Surrogate-model predictions (not first-principles results)

crystal, method, remark, effective work function [eV]
largely disordered IrMg/zirconia interface, ML-r2SCAN, a learned potential made the glass; this method failed a lab check, 3.9
"crystalline WYN2/alumina interface, with 2 O/nm² at the interface", ML-r2SCAN, a learned potential made the glass; this method failed a lab check, 3.6
lutetium bismuthide/zirconia interface, ML-r2SCAN, a learned potential made the glass; this method failed a lab check, 3.5
Ga3Y/alumina interface, ML-r2SCAN, a learned potential made the glass; this method failed a lab check, 3.6
Rh3Au/alumina interface, ML-r2SCAN, a learned potential made the glass; this method failed a lab check, 4.9
ReY/alumina interface, ML-r2SCAN, a learned potential made the glass; this method failed a lab check, 3.3
NbHf/zirconia interface, ML-r2SCAN, a learned potential made the glass; this method failed a lab check, 3.8
"largely disordered ReTi/alumina interface, with 7 O/nm² at the interface", ML-r2SCAN, a learned potential made the glass; this method failed a lab check, 4.3
"Ti3Ba/hafnium silicate interface, with 7 O/nm² at the interface", ML-r2SCAN, a learned potential made the glass; this method failed a lab check, 3.5
crystalline TaZr/hafnium oxide interface, ML-r2SCAN, a learned potential made the glass; this method failed a lab check, 3.6
ReBi/hafnium oxide interface, ML-r2SCAN, a learned potential made the glass; this method failed a lab check, 4.3
crystalline Pd3Ni/alumina interface, ML-r2SCAN, a learned potential made the glass; this method failed a lab check, 5.2
LaMg/silica interface, ML-r2SCAN, a learned potential made the glass; this method failed a lab check, 3.2
"largely disordered RuZr/alumina interface, with 4.5 O/nm² at the interface", ML-r2SCAN, a learned potential made the glass; this method failed a lab check, 3.9
largely disordered TiCa/zirconia interface, ML-r2SCAN, a learned potential made the glass; this method failed a lab check, 3.5
crystalline W3TiN4 on amorphous ZrO2 with 2 O/nm² between them, ML-r2SCAN, a learned potential made the glass; this method failed a lab check, 4.0
PdZn/silica interface, ML-r2SCAN, a learned potential made the glass; this method failed a lab check, 4.0
crystalline Nb3ScN4 on amorphous Al2O3 with 7 O/nm² between them, ML-r2SCAN, a learned potential made the glass; this method failed a lab check, 5.6
Ta3V/alumina interface, ML-r2SCAN, a learned potential made the glass; this method failed a lab check, 3.8
crystalline CoZrN2/hafnium oxide interface, ML-r2SCAN, a learned potential made the glass; this method failed a lab check, 3.8
crystalline Ni3Cd on amorphous HfO2 with 4.5 O/nm² between them, ML-r2SCAN, a learned potential made the glass; this method failed a lab check, 5.2
largely disordered Tl3Ir/hafnium oxide interface, ML-r2SCAN, a learned potential made the glass; this method failed a lab check, 4.0
crystalline VTiC2/zirconia interface, ML-r2SCAN, a learned potential made the glass; this method failed a lab check, 4.3
crystalline NbScN2/zirconia interface, ML-r2SCAN, a learned potential made the glass; this method failed a lab check, 3.6
"Sc3Tl/zirconia interface, with 7 O/nm² at the interface", ML-r2SCAN, a learned potential made the glass; this method failed a lab check, 3.5
chromium monosilicide/hafnium silicate interface, ML-r2SCAN, a learned potential made the glass; this method failed a lab check, 4.4
"crystalline Ta3HfN4/hafnium oxide interface, with 4.5 O/nm² at the interface", ML-r2SCAN, a learned potential made the glass; this method failed a lab check, 4.5
LuSn on amorphous SiO2, ML-r2SCAN, a learned potential made the glass; this method failed a lab check, 3.7
"crystalline NbMoN2/zirconia interface, with 7 O/nm² at the interface", ML-r2SCAN, a learned potential made the glass; this method failed a lab check, 5.2
OsCa/zirconia interface, ML-r2SCAN, a learned potential made the glass; this method failed a lab check, 3.6
"largely disordered Ta3Ti/alumina interface, with 2 O/nm² at the interface", ML-r2SCAN, a learned potential made the glass; this method failed a lab check, 3.9
crystalline NbTaN2/hafnium oxide interface, ML-r2SCAN, a learned potential made the glass; this method failed a lab check, 4.5